Provenance: each value below was estimated by a machine-learned model emulating the named method, and none was calculated or measured. Some random noise has been added.

The predicted binding energy for neutral defects (> 0 is attractive) for C on Ge's site next to interstitial O in zinc-blende SiGe (F-43m, an ordered alloy), using estimated DFT-HSE06, is 0.79 eV.
Estimated E_bind (energy released on pairing) for neutral defects for Mg on Si's site next to interstitial Fe in zinc-blende SiGe (F-43m, an ordered alloy) (estimated DFT-HSE06): about 1.8 eV.
Modelling the palladium-antimony pair (Pd_i–Sb_Si) in zincblende SiGe (an ordered alloy) with estimated DFT-HSE06, one finds that the binding energy (neutral pair from neutral constituents, positive = bound) is 0.5 eV.
Estimated DFT-HSE06 binding energy (positive if they attract) (between neutral defects) for a pair made of a Ti interstitial and substitutional Hf (Ti(i)–Hf(Si)) in diamond cubic elemental silicon: 1.2 eV.
For the complex formed when Mo at an interstitial site joins the vacancy-centred B2V cluster in diamond cubic Si (Fd3̄m) (remark: all defects neutral), the interstitial-to-cluster binding energy at the estimated DFT-HSE06 level of theory is 3.9 eV.
For a scandium–zirconium defect pair (Sc_{Si}–Zrᵢ) in diamond cubic Si (Fd-3m, No. 227), estimated DFT-HSE06 gives the Eb (neutral defects, isolated defects minus complex) as about 2.13 eV.
If estimated DFT-HSE06 is used for an interstitial Ru atom neighboring an interstitial Au atom in germanium, the resulting E_bind for neutral defects (> 0 is attractive) is about 1.0 eV.
The binding energy of the added interstitial for the defect in Si-I made by adding interstitial B to the vacancy-centred Be2V cluster (remark: all defects neutral), according to estimated DFT-HSE06, is 4.5 eV.
The estimated DFT-HSE06 data give the overall cluster binding energy (all species neutral, positive when more stable than the fully separated parts) for a vacancy whose nearest neighbours include one Ga and three B in diamond-cubic Ge (Fd-3m) as about 0.8 eV.
